These calculated values have been blurred a little, so none is exact

Formula & Symmetry & Case & Theory & Remark & E_bind (energy cost of separating the pair) for (Al_{Hf}–W_{Hf})⁵⁻ formed from Al_{Hf}⁻ + W_{Hf}⁴⁻ [eV] \\
\hline
monoclinic HfZrO₄ & Pc & Al replacing Hf neighboring W replacing Hf, alloy with ordered site occupancy & approximate HSE06 & some electrons of Al_Hf–W_Hf(-5) may be the host's own; Al_Hf–W_Hf(-5) may not be converged; some electrons of W_Hf(-4) may be the host's own & -0.01 \\